All values below are estimates from a machine-learned model of what the named method would give, not calculations or measurements. Some random noise has been added.

Question: For a film of Ni(111) on baddeleyite-type ZrO2(111) with B at 0.65 monolayer coverage at the interface (remark: this method failed a lab check: a work of adhesion's change between two substrates), what is the relaxed adhesion energy (work per area to split the interface, minimized over which surface keeps the impurity) in ML-predicted r2SCAN+rVV10? Answer: 1.37 J/m².
ML-predicted r2SCAN | an overlayer of Cu(111) on HfSiO4(101) (zircon structure) with an amount of F equivalent to 1/2 ML at the buried interface (remark: not checked against measurements) | relaxed separation work | about 0.8 J/m2
Checked the ML-predicted r2SCAN segregation energy (dopant energy at the best interface site minus that inside the semiconductor) for VGe2 (CrSi2 type) on Si(111) with Bi occupying one Si site at the interface (remark: an idealized interface) and got -1.1 eV.
System: Al(001) deposited over F at 7.7 atoms per nm² on orthorhombic perovskite-type LaScO3(100) (remark: this method failed a lab check: a work of adhesion's change between two substrates); functional: ML-predicted r2SCAN+rVV10; work of separation after relaxation: 2.0 J/m2.
With the ML-predicted HSE06 functional, the complex binding energy (sum of the two neutral formation energies minus that of the neutral pair) for a complex of the Ni interstitial and Y occupying one Si site at nearest-neighbour separation in SiGe, ordered as zinc blende (the real alloy is random) works out to about 1.8 eV.
This section concerns the W(110)/Sr-ended SrVO3(001) (cubic perovskite structure) interface with H impurities at 1.3e15 cm⁻² (remark: not checked against measurements), whose work of separation in ML-predicted r2SCAN is 0.2 J/m2.
The ML-predicted HSE06 value of the pair binding energy (energy of the isolated neutral defects minus that of the neutral pair) for a defect pair in rutile SnO2 with Ru at an interstitial site next to Ti occupying one Sn site is 1.67 eV.
Q: What is the ML-predicted HSE06 pair binding strength (energy by which the neutral pair lies below its separate neutral constituents) for bulk 2H-WSe2 containing the Ru_i defect and H occupying one Se site as nearest neighbours? A: 2.4 eV.
When the Mg_Si substitutional defect at the plane of contact between WN and Si(110) (remark: an idealized interface) is treated with ML-predicted r2SCAN, the bulk-to-interface transfer energy (dopant energy at the best interface site minus that in the semiconductor) is -3.72 eV.
Property: interface segregation energy (lowest-energy interface site minus semiconductor bulk site); system: the Ti_i defect at an interface site in the In/Si(110) stack (remark: an idealized interface); ML-predicted r2SCAN value: -1.3 eV.
Property: dopant segregation energy; system: the Zn-on-Si substitution at the interface of Si(111) with an overlayer of CuAl (remark: an idealized interface); ML-predicted r2SCAN value: about -1.6 eV.
This section concerns the Au(001)/HfO2(-111) (baddeleyite structure) interface after the addition of an amount of Mn equivalent to 1/2 ML (remark: this method failed a lab check: a work of adhesion's change between two substrates), whose interfacial work of separation in ML-predicted r2SCAN+rVV10 is 1.56 J/m2.
For Ta at an interstitial site in the interfacial region of SrSi/Si(110) (remark: an idealized interface), the segregation energy (best interface site versus semiconductor bulk, negative values favour pile-up) at the ML-predicted r2SCAN level of theory is -1.3 eV.
With the ML-predicted r2SCAN functional, the relaxed work of separation (impurity left on the energetically preferred surface) for Al2O3(0001) (corundum structure) coated with Al(001), with a sheet density of 6.1e14 Al atoms per cm² at the boundary (remark: not checked against measurements) works out to 1.3 J/m2.
What does ML-predicted HSE06 give for the defect binding energy (pair and separate parts all uncharged, positive means bound) of an extra Ag atom between lattice sites and one Co atom in an interstitial position on neighbouring sites in zinc-blende AlAs? about 0.9 eV.
